Estimates for ideal, clean interfaces

Ti6O (10-10) deposited on PbSe (100) by estimated r2SCAN+rVV10 (remark: this method failed a lab check: work of separation) => work of separation (WoS) 2.57 J m-2